Machine-learning estimates, not calculations

formula  symmetry  case  method  result
SiC  -  N on the C site paired with a C vacancy in charge state +3, 3C  estimated r2SCAN  energy barrier for diffusion (excluding formation) 4.77 eV
AlN  P63mc  migration of interstitial Mo, wurtzite, charge +3  ML-estimated r2SCAN  hopping barrier for long-range diffusion 2.1 eV
ZnS  F-43m  As on S moving with a neighbouring V_S in charge state +1, zinc-blende  surrogate r2SCAN  migration energy 1.95 eV
ZrO2  -  C_i(0), tetragonal  surrogate r2SCAN  migration barrier 1.69 eV
SiGe  F-43m  interstitial S diffusion, ordered zinc-blende, charge +2  ML-estimated r2SCAN  migration barrier 1.37 eV
ZnTe  F-43m  interstitial Mo in the +4 charge state, zinc-blende  ML-r2SCAN  diffusion barrier 1.54 eV
zinc-blende GaSb  -  +2 state of Sr(i)  estimated r2SCAN  long-range migration barrier 1.34 eV
wurtzite BeO  -  interstitially diffusing Ga in charge state +1  ML-estimated HSE06  kinetic barrier to long-range diffusion 0.81 eV
ZrSiO4  -  I interstitial, q = +3, zircon-type  surrogate HSE06  long-range migration barrier 1.33 eV
BAs  F-43m  Ge_int(+2), zinc-blende  estimated r2SCAN  energy barrier for diffusion (excluding formation) 1.91 eV
zinc-blende GaP  -  vacancy-assisted Si on P sites (with V_P), q = 0  ML-r2SCAN  diffusion barrier 2.73 eV
zinc-blende AlAs  -  He_int(0)  surrogate HSE06  rate-limiting migration barrier 0.81 eV
α-Al2O3  -  substitutional Nb on the Al sublattice diffusing with a Al vacancy in the -2 charge state  ML-r2SCAN  migration energy 2.63 eV
bcc W  -  Cd substituting W and migrating via a W vacancy  ML-estimated r2SCAN  migration barrier 2.09 eV
rock-salt TiC  -  Ba substituting Ti and migrating via a Ti vacancy  ML-predicted r2SCAN  energy barrier for diffusion (excluding formation) 5.15 eV
HfO2  Pca21  As migration by the interstitial mechanism, polar orthorhombic, charge +1  estimated r2SCAN  migration energy 1.2 eV
Sc2O3  Ia-3  boron migration by the interstitial mechanism, bixbyite, charge -1  ML-HSE06  rate-limiting migration barrier 2.05 eV
GeO2  P3121  interstitial Ag, q = +2, α-quartz  surrogate HSE06  energy barrier for diffusion (excluding formation) 0.27 eV
SiO2  -  H on interstitial sites with charge +1, α-quartz  ML-HSE06  migration barrier 0.47 eV
fcc Pt  -  O_Pt–V_Pt pair  ML-predicted r2SCAN  kinetic barrier to long-range diffusion 0.72 eV
fluorite CaF2  -  Cr(i) carrying total charge +1  ML-r2SCAN  kinetic barrier to long-range diffusion 1.7 eV
TaN  P-6m2  In migration by the vacancy mechanism, WC-type, on N's site, paired with a vacancy of N  ML-estimated r2SCAN  diffusion barrier 4.68 eV
TiO2  I41/amd  Zr migration by the interstitial mechanism, anatase, charge +2  ML-estimated r2SCAN  kinetic barrier to long-range diffusion 1.37 eV
InGaAs2  -  Pd atom at an interstitial site in charge state +2, ordered zinc-blende  ML-HSE06  rate-limiting migration barrier 0.55 eV
Co  -  substitutional Te on the Co sublattice diffusing with a Co vacancy, hcp  ML-predicted r2SCAN  long-range migration barrier 0.99 eV
LiTaO3  R3c  interstitial Fe diffusion, rhombohedral, charge +3  surrogate HSE06  migration barrier 1.8 eV
Si  -  0 state of Co_Si–V_Si pair, diamond-cubic  surrogate r2SCAN  migration enthalpy 1.12 eV
Cu2O  Pn-3m  migration of interstitial nickel, cuprite, charge +2  estimated HSE06  migration barrier 0.75 eV
LaAlO3  R-3c  interstitial Ga atoms with charge +1, rhombohedral  surrogate HSE06  long-range migration barrier 0.98 eV
rock-salt MgO  -  Nb interstitial with charge +1  ML-estimated r2SCAN  activation energy for migration 1.11 eV
InP  F-43m  Ni migration by the interstitial mechanism, zinc-blende, charge +1  ML-HSE06  long-range migration barrier 0.47 eV
Y3Al5O12  -  S interstitial in charge state -2, garnet  ML-estimated r2SCAN  migration barrier 1.19 eV